Estimates, from a fitted model

Columns: ML-estimated static dielectric constant; ML-estimated Debye temperature [K]; ML-estimated formation energy [eV/atom]; ML-estimated linear thermal expansion coefficient [ppm/K]
Fe$_{2}$S$_{3}$ (R-3c) = 21 430 -0.54 15.6
KAgSO$_{4}$ = 8 270 -1.6 23.5
Ag$_{3}$HgCl$_{4}$ = 10 120 -0.64 30.8
Cs$_{4}$PS$_{2}$Br$_{15}$ = 6.8 110 -1.0 39.6
Pt$_{0.25}$Zr$_{0.25}$Hf$_{0.25}$Sn$_{0.2425}$Ge$_{0.0075}$O$_{2}$ = 18 440 -2.5 4.6
Sr2TeO5 = 14 420 -2.5 11.6
B$_{3}$IO$_{8}$ (P2$_{1}$3) = 5.1 410 -1.7 17.4
KBaF3 = 8 280 -3.7 24.6
Mn0.68Co2.32TeO6 = 12 460 -1.5 9.8
SrGe$_{2}$P$_{2}$ = 19 350 -0.57 11.6
LiMn$_{0.6}$Ti$_{1.4}$O$_{4}$ = 21 590 -2.9 11.0
Gd3FeO6 (Cmc21) = 16 400 -3.3 9.1
Cl$_{4.2}$F$_{1.8}$FeIn = 6.9 210 -1.6 19.8
Sr$_{2}$MgTi$_{2}$O$_{7}$ (P-42$_{1}$m) = 44 540 -3.4 10.3
Rb$_{4}$CaMo$_{4}$S$_{3}$O$_{14}$ = 6.8 230 -2.1 23.9
Na$_{3}$S$_{3}$P = 8 280 -1.1 30.7